| Crystal | Symmetry | System | Method | Remark | Result |
|---|---|---|---|---|---|
| interface between Mo(110) and baryte-structured BaSO4(001) | - | - | ML-r2SCAN+rVV10 with HSE06 band edges | - | Schottky barrier to the conduction band 3.39 eV |
| amorphous SiO2/HfO2 gate stack with 50% Nd–50% Ta oxide dipole layer | - | - | ML-DFT-r2SCAN | a learned potential made the glass; this method failed a lab check; the HfO2 is largely crystalline | Vth change -0.300 V |
| Ga16As14Te70 glass | - | - | ML-DFT-HSE06 | a learned potential made the glass | estimated band gap excluding tail states 1.30 eV |
| BaxSr1−xZrO3 (x = 0.5)/KTaxSb1−xO3 (x = 0.25) heterostructure, pseudomorphic on SrSnO3(001) | - | - | an ML model of a dielectric-dependent hybrid with spin–orbit coupling | this method failed a lab check | VBO (Ba0.5Sr0.5ZrO3 − KTa0.25Sb0.75O3) -0.03 eV |
| C6H9N5O4 | No. 5 | - | ML-r2SCAN+rVV10 | - | estimated electronic band gap 3.53 eV |
| Ca4HfGeO8 | No. 146 | at 300 K | ML-DFT-r2SCAN | - | kL (no isotope scattering) 3.09 W m⁻¹ K⁻¹ |
| Ti3Ni12Sn | No. 187 | - | ML-DFT-PBEsol | - | estimated electronic band gap 0.00 eV |
| OsO2/ZnO(000-1) | - | - | ML-DFT-r2SCAN | - | interfacial energy 0.99 J/m^2 |
| tetragonal YSi2(001) on tetragonal Ni3P(110) | - | - | ML-r2SCAN+rVV10 | this method failed a lab check | separation work 2.69 J/m^2 |
| largely disordered Mo3Pt on amorphous HfSiO4 with 4.5 O/nm² between them | - | - | ML-DFT-r2SCAN | a learned potential made the glass | work per unit area to separate the interface without relaxation 1.67 J/m^2 |
| Cs10AsPS8Cl4 | No. 2 | - | ML-r2SCAN+rVV10 | - | hole effective mass 17.5 m_e |
| hexagonal InN(10-10) on tetragonal Nb4N5(001) | - | - | ML-r2SCAN+rVV10 | this method failed a lab check | separation work 1.99 J/m^2 |
| Ho2Zn3Ga2 | No. 12 | - | ML-DFT-r2SCAN | - | free-carrier plasma frequency 4.35 eV |
| AgGaAl4Te8 | No. 111 | - | ML-DFT-r2SCAN | - | estimated electronic band gap 0.85 eV |
| NiNb3S6 | No. 182 | (0001) face | ML-DFT-r2SCAN | - | work function Φ 4.93 eV |
| MnFeGe | No. 194 | (21-30) face | ML-DFT-r2SCAN | - | surface formation energy 1.40 J/m^2 |